Estimates from a network trained on simulations for real and hypothetical materials (not first-principles results):

Calculations on Sr2InRhS5 (Cmc21) with ML-DFT-r2SCAN yield an elastic modulus c33 of 62 GPa.

Calculations on Zr4V3Te12Rh5W6 (P4/mmm) with ML-DFT-r2SCAN yield an elastic modulus c33 of 103 GPa.

Calculations on Sn4GeS5 (R-3m) with ML-r2SCAN+rVV10 yield an elastic modulus c33 of 90 GPa.

With ML-DFT-r2SCAN, we obtain for SmCo4Sn6 (I-42m) an elastic modulus c33 of 209 GPa.

With ML-DFT-r2SCAN, we obtain for Y2AlV10Te16S (P3m1) an elastic modulus c33 of 95 GPa.

With ML-DFT-r2SCAN, we obtain for Ti5Pd4Mn (P4/mmm) an elastic modulus c33 of 226 GPa.

With ML-DFT-r2SCAN, we obtain for Ba2YV3Pd4 (P31c) an elastic modulus c33 of 78 GPa.

With ML-DFT-r2SCAN, we obtain for Sr2PdF3 (Fmmm) an elastic modulus c33 of 98 GPa.

With ML-DFT-r2SCAN, we obtain for LaZn2Sn (Amm2) an elastic modulus c33 of 113 GPa.

Calculations on La2Co3Ni7 (P21/m) with ML-DFT-r2SCAN yield an elastic modulus c33 of 228 GPa.

Calculations on LaCaAu6 (R-3m) with ML-DFT-r2SCAN yield an elastic modulus c33 of 117 GPa.

Calculations on CdYCo4Ge4 (P3m1) with ML-DFT-r2SCAN yield an elastic modulus c33 of 177 GPa.